# Values estimated by a neural network for materials that may not exist (not first-principles results)

HfNiMn11 [P-1] by ML-r²SCAN → elastic constant (C13) 36 GPa
HfNb2Ge2 [I4/mmm] by ML-r²SCAN → elastic constant (C13) 102 GPa